Estimates, from a fitted model

# ML-estimated Debye temperature [kelvin]; ML-estimated melting point [K]; ML-estimated Hill shear modulus [GPa]
TeOs1.88Ru0.12Al9.74 is 361 1577 61
calcium copper phosphide (CaCu4P12) is 459 1125 51
Ni0.92Pt0.08 is 424 1695 80
mercury gold sulfide (HgAu2S4) is 148 807 14
lithium tantalum vanadium oxide (LiTa0.9V0.1O3) is 499 1643 79
samarium gold boride (SmAu3B2) is 243 1615 47
zirconium nickel germanide (Zr3Ni4Ge4) is 430 1853 90
barium calcium hafnium nitride (BaCa3HfN4) is 353 1771 43